Crystal & Method & Interface energy [J/m²] \\
\hline
Ga on GaSb(001) & ML-r²SCAN & 0.60 \\
HfC on ZnO(000-1) & ML-r²SCAN & -3.61 \\
AlN(101̄0) with a MoIr₃ overlayer & ML-r²SCAN & 2.90 \\
Ga₂AsP(110) with a NbPt₂ overlayer & ML-r²SCAN & 0.93 \\
H-terminated diamond(100) with a V₃Si overlayer & ML-r²SCAN & 2.56 \\
PdCu on AlGaAs2(110) & ML-r²SCAN & 0.05 \\
In₂AsP(001) with a Re₂P overlayer & ML-r²SCAN & 1.33 \\
Si(100) with a WB₂ overlayer & ML-r²SCAN & 1.73 \\